Surrogate-model predictions

formula  symmetry  case  functional  migration barrier [eV]
3C-silicon carbide  F-43m  interstitial Nb (Nb_i) diffusion, charge state +1  surrogate DFT-r2SCAN  1.65
ZrO2  P42/nmc  Be migration by the vacancy mechanism, tetragonal, on Zr's site, paired with a vacancy of Zr, charge -6  ML-DFT-HSE06  2.41
zinc-blende ZnS  F-43m  interstitial Pt (Pt_i) diffusion, charge state 0  estimated DFT-r2SCAN  0.78
bixbyite yttria  Ia-3  interstitial Hf (Hf_i) diffusion, charge state +2  surrogate DFT-r2SCAN  2.1